Neither calculated nor measured, every value below is a machine-learned model's estimate of what the named method would find. Some random noise has been added.

Evaluating the binding energy of the complex (neutral pair from neutral constituents, energy released on pairing) for a pair made of Pd on the Ge site and W on the Si site in zinc-blende Si0.5Ge0.5 (atomically ordered alloy) with ML-predicted hybrid DFT (HSE06) gives 0.3 eV.
This section concerns the centre in 1L-MoS2 resulting from the capture of a single fluorine adatom by a vacancy on the Mo sublattice, whose pairing energy (isolated neutral defects minus neutral pair, positive if bound) in ML-predicted hybrid DFT (HSE06) is about 2.2 eV.
In ML-predicted DFT (r2SCAN), the minimum segregation energy (interface minus semiconductor interior, at the most favourable site) associated with the silver interstitial at the Ge (111) face beneath a layer of In (remark: an idealized interface) is -2.4 eV.
For the bulk-to-interface transfer energy (dopant energy at the best interface site minus that in the semiconductor) of a single arsenic atom replacing Ge at the interface of Ge (111) with an overlayer of Sc (remark: an idealized interface), ML-predicted DFT (r2SCAN) yields -1.88 eV.
Modelling an interface between LaGe and Ge (100) containing an extra iron atom between lattice sites (remark: an idealized interface) with ML-predicted DFT (r2SCAN), one finds that the segregation energy per atom (most stable interface position minus a position inside the semiconductor) is about -2.36 eV.
Checked the ML-predicted r2SCAN+rVV10 separation energy per unit area (after relaxation, impurity kept on the side that minimizes the energy) for a layer of Hf (0001) on a substrate of polar orthorhombic hafnia-structured ZrO2 (210) with oxygen at a coverage of 1/3 ML sandwiched between them (remark: this method failed a lab check: a work of adhesion's change between two substrates) and got 1.69 J/m^2.
The association energy for neutral pair from neutral constituents (positive means attraction) that ML-predicted hybrid DFT (HSE06) assigns to a nearest-neighbor Mg$_{Ge}$–Ru$_{i}$ pair in germanium is 1.81 eV.
Estimated interstitial detachment energy (cost of moving the added interstitial far from the cluster, all species neutral) for an extra vanadium atom between lattice sites trapped by a complex of one vacancy and four N on adjoining lattice sites in diamond-cubic Ge (ML-predicted hybrid DFT (HSE06)): about 2.40 eV.
In this work, the dopant segregation energy (best interface site relative to the semiconductor interior, negative if the interface is preferred) for a single tellurium atom replacing Si at the boundary between Si (111) and a film of Os (hcp) (remark: an idealized interface) at the ML-predicted DFT (r2SCAN) level is -1.0 eV.
ML-predicted DFT (r2SCAN) puts the segregation energy (best interface site versus semiconductor bulk, negative values favour pile-up) for phosphorus substituting for Si at an interface site in the Au2Ga/Si (100) stack (remark: an idealized interface) at about -0.7 eV.
The short answer is that the ML-predicted DFT (r2SCAN) film-substrate work of separation (including relaxation, with the impurity remaining on the surface where it is more stable) for the Ag (111)/Ni2Si (210) stack with nitrogen at a coverage of 1.33 ML between the layers (remark: not checked against measurements) is 0.7 J/m^2.
Method: ML-predicted r2SCAN+rVV10; property: interfacial work of separation; structure: a film of Os (0001) on BeO (11-20) with a sheet density of 1.1e15 hydrogen atoms per cm² at the interface (remark: this method failed a lab check: a work of adhesion's change between two substrates); value: 0.5 J/m^2.
Density functional theory with ML-predicted r2SCAN+rVV10 puts the relaxed work of separation (cost per unit area of detaching the film, with the impurity on the more favourable face) for the Au (001)/IrSi (011) interface with 3.4 carbon atoms per square nanometre (remark: this method has passed no lab check, and failed one on pairs that react) at about 2.3 J/m^2.
The value we adopt for the ML-predicted hybrid DFT (HSE06) complex binding energy for neutral pair from neutral constituents (positive if bound) of interstitial H neighboring interstitial Ru in zinc(II) selenide is about 1.9 eV.
